## stack of two Ta3IrSe8 monolayers
ML-r2SCAN+rVV10 results
remark: this method failed a lab check
interfacial work of separation: 0.342 J m-2

## Fm-3m MgS(100) on I-42d MgGeP2(001)
ML-r2SCAN+rVV10 results
remark: this method failed a lab check
separation work: 0.55 J m-2

## Bi3SSc4 (space group #221)
ML-r2SCAN+rVV10 results
predicted bandgap energy: 0.00 eV

## CaIn3La2 (space group #164), paired In-on-La and La-on-In antisites, charge: 0
ML-DFT (r2SCAN) results
E_f (close antisite pair): 1.49 eV

## SrV2O6 (space group Pnma)
ML-DFT (r2SCAN) results
enthalpy of formation: -2.83 eV atom⁻¹

## (011)-oriented In2MoTi3 surface (space group #65)
ML-DFT-PBEsol results
workfunction: 4.08 eV

## AsBiSb6Y8 (space group #156)
ML-DFT (r2SCAN) results
free-carrier plasma frequency: 1.85 eV

## 4H-SiC–amorphous In0.8Ti0.2O1.6 interface
ML-r2SCAN with hybrid band edges results
remark: a learned potential made the glass; this method failed a lab check
electron tunneling barrier: -1.85 eV